Surrogate-model predictions

When the Mo-on-Hf substitution next to Mg at a site normally held by Hf in HfO2 (Pca21) is calculated with surrogate HSE06, the complex binding energy, Mg_Hf(-2) + Mo_Hf(+2) → Mg_Hf–Mo_Hf(0) is 0.96 eV.

When magnesium on the carbon site beside a Be_Si substitution in beta-SiC is calculated with estimated HSE06, the complex binding energy, Be_Si(-1) + Mg_C(+2) → Be_Si–Mg_C(+1) is 3.47 eV.

When the Cl_N-Fe_Ga pair in wurtzite GaN is calculated with surrogate HSE06 (remark: shallow levels aren't counted), the transition level below conduction band (+2/+1) is 1.98 eV.

We ran ML-estimated HSE06 on Cu on the Si site next to a F_i interstitial in alpha-quartz SiO2 (P3221) and found that its binding energy associated with Cu_Si(-1) + F_i(-1) → Cu_Si–F_i(-2) is 0.31 eV.